# Machine-learning estimates for possibly hypothetical materials (not simulated directly)

ML-r2SCAN+rVV10 predicts that a-Ga-Zn-O (cation ratio Ga:Zn = 56:44) (remark: a learned potential made the glass) has a mass density (ρ) of 5.29 g/cm³.

ML-r2SCAN+rVV10 gives amorphous Ge79Zr21 oxide (remark: a learned potential made the glass) a mass density (ρ) of 4.07 g/cm³.

ML-r2SCAN+rVV10 gives a-Ta-Te-Zr-Hf-O (cation ratio Ta:Te:Zr:Hf = 45:27:18:10) (remark: a learned potential made the glass) a mass density (ρ) of 6.77 g/cm³.

ML-r2SCAN+rVV10 predicts that amorphous Al68Ge32 oxide (remark: a learned potential made the glass) has a mass density (ρ) of 3.73 g/cm³.